Approximate values: calculated results with some random noise added.

Within approximate HSE06 hybrid DFT, the E_b for neutral defects (positive if bound) for a complex of substitutional phosphorus and carbon at an interstitial site in Si comes to 1.29 eV.
Next is a complex of hydrogen at an interstitial site and hydrogen at an interstitial site in theta-Al₂O₃ (C2/m), where approximate HSE06 hybrid DFT puts the E_b for neutral defects (positive if bound) at 3.51 eV.
Based on approximate HSE06 hybrid DFT, the E_b for neutral defects (positive if bound) for a complex of a silicon-on-hafnium substitution and a zirconium-on-hafnium substitution in monoclinic HfO₂ (P2₁/c) is estimated at -0.1 eV.
The approximate HSE06 hybrid DFT functional places the E_b for neutral defects (positive if bound) for a complex of an oxygen-on-fluorine substitution and interstitial fluorine in fluorite CaF₂ at 1.9 eV.
This section concerns S on Ge's site next to interstitial H in diamond-cubic Ge (Fd-3m), whose E_b for neutral defects (positive if bound) in approximate HSE06 hybrid DFT is 1.8 eV.
Entry for a complex of interstitial oxygen and interstitial oxygen in bixbyite Y₂O₃: approximate HSE06 hybrid DFT E_b for neutral defects (positive if bound) = about -0.27 eV.
For the E_b for neutral defects (positive if bound) for a complex of hydrogen at an interstitial site and interstitial oxygen in monoclinic ZrO₂ (P2₁/c), the approximate HSE06 hybrid DFT value is 2.54 eV.
The value we adopt for the approximate HSE06 hybrid DFT E_b for neutral defects (positive if bound) of a complex of a tin-on-gallium substitution and an indium-site vacancy in InGaZnO₄ (P2/m, atomically ordered alloy) (remark: Sn_Ga–v_In(0) can rearrange into a lower defect; Sn_Ga–v_In can rearrange into a lower defect; the host may rearrange around v_In(0)) is 1.84 eV.
The E_b for neutral defects (positive if bound) obtained with approximate HSE06 hybrid DFT for a complex of substitutional platinum and substitutional sulfur in Si is about 1.63 eV.
